Estimates for ideal, clean interfaces

formula & method & remark & work of separation W_sep [J/m²] \\
\hline
Cr(110) on a NbSi2(11−21) substrate & surrogate r²SCAN+rVV10 & this method has passed no lab check, and failed one on pairs that react & 4.02 \\
tetragonal YB4(001) on a tetragonal ZnF2(110) substrate & surrogate r²SCAN+rVV10 & this method failed a lab check: work of separation & 2.41 \\
P4/mcc NbTe4(110) on Cmce P(010) & surrogate r²SCAN+rVV10 & this method failed a lab check: work of separation & 0.22 \\
tetragonal Sn(110) on an orthorhombic BaZnOS(001) substrate & surrogate r²SCAN+rVV10 & this method failed a lab check: work of separation & 0.53 \\
tetragonal SrMoO4(001) on a cubic K2O(111) substrate & surrogate r²SCAN+rVV10 & - & 0.28 \\
hexagonal MoP(10-10) on a rhombohedral NaRhO2(0001) substrate & surrogate r²SCAN+rVV10 & this method failed a lab check: work of separation & 1.09 \\
cubic Cu(111) on a rhombohedral GeTe(11-20) substrate & surrogate r²SCAN+rVV10 & this method failed a lab check: work of separation & 1.56 \\
cubic HgF2(111) on a cubic ThO2(111) substrate & surrogate r²SCAN+rVV10 & - & 1.9 \\
orthorhombic AlGaN2(010) [wurtzite (10-10)] on a hexagonal MoTe2(0001) substrate & surrogate r²SCAN+rVV10 & - & 0.49 \\
tetragonal ZrO2(001) on an orthorhombic SrSnO3(010) substrate & surrogate r²SCAN+rVV10 & - & 1.69 \\
cubic TiRe(110) on a tetragonal CuGaS2(110) substrate & surrogate r²SCAN+rVV10 & this method failed a lab check: work of separation & 2.76 \\
cubic Na(110) on a cubic Ir(100) substrate & surrogate r²SCAN+rVV10 & - & 2 \\